compound & symmetry & case & method & result \\
\hline
orthorhombic LiScZrS$_{4}$ & Imma, orthorhombic & 300 K & ML-r²SCAN+rVV10 & k$_{L}$ (no isotope scattering) 5.5 W m-1 K-1 \\
monoclinic Na$_{2}$Ca$_{2}$Si$_{5}$O$_{13}$ & C2/m, monoclinic & temperature: 300 & ML-r2SCAN meta-GGA & Tr(κ$_{L}$)/3 of the isotopically pure material at 300 K (BTE, r2SCAN functional) 1.80 W m-1 K-1 \\
triclinic Al$_{9}$V$_{4}$Fe$_{3}$O$_{24}$ & P-1, triclinic & - & ML-r2SCAN meta-GGA & Tr(κ$_{L}$)/3 of the isotopically pure material at 300 K (BTE, r2SCAN functional) 10.5 W m-1 K-1 \\
Sn2OF2 & P42/nmc & - & ML-r2SCAN meta-GGA & Tr(κ$_{L}$)/3 of the isotopically pure material at 300 K (BTE, r2SCAN functional) 1.67 W m-1 K-1 \\
monoclinic Cs$_{6}$NbBi$_{5}$O$_{13}$ & C2/c, monoclinic & temperature: 300 & ML-r2SCAN meta-GGA & Tr(κ$_{L}$)/3 of the isotopically pure material at 300 K (BTE, r2SCAN functional) 0.65 W m-1 K-1 \\
orthorhombic Sr$_{2}$Ga$_{2}$O$_{5}$ & Pbca, orthorhombic & - & ML-r2SCAN meta-GGA & Tr(κ$_{L}$)/3 of the isotopically pure material at 300 K (BTE, r2SCAN functional) 2.27 W m-1 K-1 \\
monoclinic Cs$_{2}$SrUSe$_{4}$ & P2/m, monoclinic & - & ML-r²SCAN+rVV10 & Tr(κ$_{L}$)/3 of the isotopically pure material at 300 K (BTE, r2SCAN functional) 1.72 W m-1 K-1 \\
orthorhombic La(CN$_{2}$)F & Cmcm, orthorhombic & 300 K & ML-r2SCAN meta-GGA & k$_{L}$ (no isotope scattering) 3.4 W m-1 K-1 \\
rhombohedral NaInCaP$_{2}$ & R3m, rhombohedral & temperature: 300 & ML-r²SCAN+rVV10 & Tr(κ$_{L}$)/3 of the isotopically pure material at 300 K (BTE, r2SCAN functional) 3.17 W m-1 K-1 \\
orthorhombic CuCr$_{3}$S$_{5}$ & Pna2$_{1}$, orthorhombic & temperature: 300 & ML-r²SCAN+rVV10 & Tr(κ$_{L}$)/3 of the isotopically pure material at 300 K (BTE, r2SCAN functional) 5.6 W m-1 K-1 \\
tetragonal Hg$_{2}$CaZnTe$_{4}$ & I-42m, tetragonal & temperature: 300 & ML-r²SCAN+rVV10 & Tr(κ$_{L}$)/3 of the isotopically pure material at 300 K (BTE, r2SCAN functional) 0.45 W m-1 K-1 \\
triclinic BaSb$_2$SrZn & P1, triclinic & at a temperature of 300 K & ML-r²SCAN+rVV10 & k$_{L}$ (no isotope scattering) 1.17 W m-1 K-1 \\
rhombohedral Cs$_{2}$Zr(ClO$_{3}$)$_{6}$ & R-3, rhombohedral & 300 K & ML-r2SCAN meta-GGA & k$_{L}$ (no isotope scattering) 0.64 W m-1 K-1 \\
CuSbTe2 & P3m1 & at 300 K & ML-r2SCAN meta-GGA & k$_{L}$ (no isotope scattering) 1.39 W m-1 K-1 \\
tetragonal LaScOSe$_{2}$ & P4/nmm, tetragonal & 300 K & ML-r2SCAN meta-GGA & k$_{L}$ (no isotope scattering) 5.6 W m-1 K-1 \\
hexagonal La$_{3}$(TeO$_{6}$)(NdO$_{3}$) & P6$_{3}$, hexagonal & 300 K & ML-r2SCAN meta-GGA & k$_{L}$ (no isotope scattering) 3.06 W m-1 K-1 \\